Calculated results with some random noise added

approximate HSE06 run on zinc-blende InP in F-43m, Zn in place of one In atom beside P replacing an In atom finished: Fermi-level-dependent binding energy at mid-gap = 0.47 eV
approximate HSE06 run on HfO2 in Pca21, substitutional tantalum on the hafnium sublattice beside nitrogen replacing an oxygen atom (remark: the host may rearrange around N_O–Ta_Hf(+6); N_O–Ta_Hf(+6) may not be converged; the host may rearrange around N_O(+5); N_O(+5) may not be converged) finished: binding energy (positive if they attract) (N_O(+5) + Ta_Hf(+1) → N_O–Ta_Hf(+6)) = -0.34 eV
approximate HSE06 run on 4H-SiC, complex of B on the Si site and a Sc atom occupying a Si site finished: binding energy of the 0 complex = 0.79 eV
approximate HSE06 run on quartz-type GeO2, H interstitial immediately neighbouring the V_Ge defect (remark: v_Ge–H_i can rearrange into a lower defect; v_Ge can rearrange into a lower defect) finished: charge-neutral pair binding energy = 4.17 eV
approximate HSE06 run on wurtzite GaN in P63mc, F-on-N substitution next to the Ga vacancy finished: binding energy, neutral complex from neutral partners = 5.36 eV
approximate HSE06 run on zinc-blende GaAs in F-43m, B atom occupying a Ga site next to Zn substituting for Ga finished: reaction energy gain for B_Ga(0) + Zn_Ga(-1) → B_Ga–Zn_Ga(-1) = 0.2 eV
approximate HSE06 run on α-Al2O3 in R-3c, F on O's site next to interstitial H finished: binding energy (positive if they attract) (F_O(-1) + H_i(-1) → F_O–H_i(-2)) = 1 eV
approximate HSE06 run on β-Ga2O3, Be on Ga's site next to S on O's site finished: Fermi-level-dependent binding energy at the conduction band's bottom = 0.37 eV
approximate HSE06 run on CuAu-type InGaAs2, Si_Ga-V_As complex, an ordered alloy finished: Fermi-level-dependent binding energy at mid-gap = -0.42 eV
approximate HSE06 run on sphalerite-type CdTe, Ag at a site normally held by Cd next to P occupying one Te site (remark: the host may rearrange around Ag_Cd–P_Te(0)) finished: charge-neutral pair binding energy = 0.64 eV
approximate HSE06 run on SiGe, ordered as zinc blende (the real alloy is random), nearest-neighbour pair of Sn substituting for Ge and F at an interstitial site (remark: Sn_Ge(0) can rearrange into a lower defect; F_i(+1) can rearrange into a lower defect; F_i can rearrange into a lower defect) finished: binding energy with the Fermi level at the valence band's top = 0.14 eV
approximate HSE06 run on Hf0.5Zr0.5O2 in hafnia's polar orthorhombic form, with Hf and Zr in alternate (001) planes, one F atom in place of a host O atom and the F-on-O substitution side by side finished: binding energy (positive if they attract) (F_O(+1) + F_O(+1) → F_O–F_O(+2)) = 0.02 eV
approximate HSE06 run on monoclinic ZrO2, Hf in place of one Zr atom next to Mg on the Zr site (remark: the host may rearrange around Hf_Zr–Mg_Zr(+1); the host may rearrange around Mg_Zr(+1)) finished: binding energy (attraction positive) for Hf_Zr(0) + Mg_Zr(+1) → Hf_Zr–Mg_Zr(+1) = -0.15 eV
approximate HSE06 run on diamond cubic Si in Fd-3m, nearest-neighbour pair of substitutional Ge on the Si site and a vacant Si site (remark: the host may rearrange around Ge_Si–v_Si(-2); the host may rearrange around v_Si(-2)) finished: complex binding energy for total charge -2 = 0.1 eV
approximate HSE06 run on crystalline InGaZnO4, with Ga and Zn ordered in rows, nearest-neighbor pair of substitutional lithium on the zinc sublattice and gallium at a zinc site finished: binding energy with pair and constituents neutral = 2.88 eV
approximate HSE06 run on hafnon, HfSiO4, 1NN complex of the O vacancy with an empty Si lattice site (remark: the host may rearrange around v_O–v_Si(+1); v_O–v_Si can rearrange into a lower defect; v_Si can rearrange into a lower defect) finished: energy gain upon v_O(+2) + v_Si(-1) → v_O–v_Si(+1) = 4.49 eV